Machine-learning estimates for known or invented materials (not simulated directly).

## Ti₄V₃Hg₂Ge₂C₄ in Pmm2
ML-r2SCAN results
elastic constant C44: 57.4 GPa

## LaRuRh₂B (lanthanum ruthenium rhodium boride) in P4/mmm
ML-r2SCAN results
elastic constant C44: 67.7 GPa

## Ag₂CdSiS₄ in I4̄2m
ML-r2SCAN results
elastic constant C44: 19.0 GPa

## Y-Pt-Zn compound Y₄PtZn₃ in P4/mmm
ML-r2SCAN results
elastic constant C44: 43.3 GPa